The following values are all machine-learning estimates of the named functional's results, rather than calculations or measurements. Some random noise has been added.

For the binding energy (drop in energy from two distant neutral defects to one neutral pair) for a single Si atom replacing Se paired with an extra vanadium atom on the monolayer at nearest-neighbour distance in monolayer MoSe2, the ML-estimated HSE06 value is about 1.4 eV.
[ML-estimated HSE06] The binding energy (separated minus paired, all defects neutral) for a pair of adjacent defects in ZnS (F-43m) comprising an interstitial Cu atom and N occupying one S site is 3.6 eV.
Next is the 1NN complex of substitutional Ag on the W site with one vanadium atom in place of a host W atom in WSe2 (P63/mmc) (remark: all defects neutral), where ML-estimated HSE06 puts the pairwise binding energy at 0.41 eV.
The ML-estimated HSE06 number for the binding energy (neutral pair relative to its separate neutral parts, positive if bound) of the S-on-O substitution next to Bi occupying one O site in rutile GeO2 is 0.0 eV.
If ML-estimated HSE06 is used for a single Al interstitial trapped at a vacancy left by a missing As atom in zinc-blende BAs, the resulting pair binding energy (neutral charge states, negative if unbound) is about 5.45 eV.
In the case of the first-neighbour pair formed by Ni on the Sc sublattice and substitutional Au on the Sc site in Sc2O3 (Ia-3), the binding energy (neutral pair relative to its separate neutral parts, positive if bound) from ML-estimated HSE06 is 0.53 eV.
We report the ML-estimated HSE06 pair binding energy for the Ti-on-W substitution with Ba occupying one W site as its nearest neighbour in bulk 2H-WSe2 (remark: all defects neutral) as about 0.83 eV.
The ML-estimated HSE06 number for the pair binding energy (energy of the isolated neutral defects minus that of the neutral pair) of Si2N2O (Cmc21) with a single Fe interstitial sitting right next to substitutional Mo on the N site is 3.8 eV.
System: a single Br atom replacing O and Nb occupying one Zr site side by side in ZrSiO4; functional: ML-estimated HSE06; binding energy (neutral pair relative to its separate neutral parts, positive if bound): about 0.7 eV.
If ML-estimated HSE06 is used for interstitial H directly beside the Pt interstitial in Ga2O3 (C2/m), the resulting binding energy (energy released when two neutral defects form a neutral pair) is 1.02 eV.
The ML-estimated HSE06 value of the binding energy (neutral pair relative to its separate neutral parts, positive if bound) for a pair of adjacent defects in monolayer WSe2 comprising the Ti_W substitutional defect and the Pt adatom is 1.7 eV.
With ML-estimated HSE06, the neutral-state binding energy for Ca occupying one W site and Cl at a site normally held by Se on neighbouring sites in monolayer WSe2 is 2.36 eV.
For reference, the ML-estimated HSE06 neutral-pair binding energy (positive when the pair is more stable than its separate neutral parts) for the first-neighbour pair formed by one Mo atom in an interstitial position and Bi substituting for O in bixbyite In2O3 is 1.13 eV.
The ML-estimated HSE06 value of the pair binding strength (energy by which the neutral pair lies below its separate neutral constituents) for an extra Cl atom between lattice sites adjacent to one F atom in an interstitial position in CeO2 (Fm-3m) is about 1.0 eV.
